Formula; Space group; Method; I_IR of the strongest band [km/mol]
GeO6Zr2; P-1; ML-r²SCAN+U and HSE06; 1150
MgAlZnGaO5; Pmc21; ML-r2SCAN; 809
O7Si2SrTi; Cmcm; ML-r2SCAN; 2188
AlO5ScTi; P2_1/c; ML-r²SCAN+rVV10 and r²SCAN; 1497
Er4K3LaS9; R-3m; ML-r²SCAN+rVV10 and r²SCAN; 2269
AlS3Sn; P-31m; ML-r²SCAN+rVV10 and r²SCAN; 1101
LaLiS3Sr; P-1; ML-r2SCAN; 504
K2Pb(SeO4)2; R-3m; ML-r2SCAN; 2398
BaCaGa8S14; P2/c; ML-r2SCAN; 880
Cu2F12IrRu; P2_1/m; ML-r²SCAN and HSE06; 961
In2O18Pd3Se6; P2_1/c; ML-r²SCAN and HSE06; 2599
Hg2LiNa3O4; Cm; ML-r2SCAN; 761
BeSe2Zn; Pnma; ML-r²SCAN+rVV10 and r²SCAN; 388
Cl2F6K3Tl; P1; ML-r²SCAN+rVV10 and r²SCAN; 380
Ca8AlB7O20; P6322; ML-r2SCAN; 6545
BaO10Pr2Sn3; Cmcm; ML-r2SCAN; 1955
In2O11Sr3Zn5; F-43m; ML-r2SCAN; 3837
CoO6P2; Pmna; ML-r2SCAN; 1370
RbS2Tb; R-3m; ML-r²SCAN+rVV10 and r²SCAN; 1134
O7Si2SrZr; Cmcm; ML-r2SCAN; 1964
B3Cr7HoO27; C2/c; ML-r2SCAN; 6000
Cu2MoO6; C2; ML-r2SCAN; 2087
Mg4O12PdTi3; P-1; ML-r2SCAN; 3341
AlGa3P4; I-42m; ML-r2SCAN; 1243
Cu2O5S2Sr3Te2; I4/mmm; ML-r2SCAN; 2587
B5La3O15Zn3; P6_3mc; ML-r2SCAN; 5583
Sc(SeO3)Br; Pnma; ML-r²SCAN and HSE06; 1321
BrH3Hf12Li4O26; P2_1; ML-r2SCAN; 3930
O9ReSr3Ti2; P-3m1; ML-r²SCAN+U and HSE06; 8146
O4TeVZn; C2/c; ML-r²SCAN+U and HSE06; 1133
Ca4Se5Zn; C2/m; ML-r²SCAN+rVV10 and r²SCAN; 679
Ge2P8Sr10Zn; P-1; ML-r²SCAN+rVV10 and r²SCAN; 1351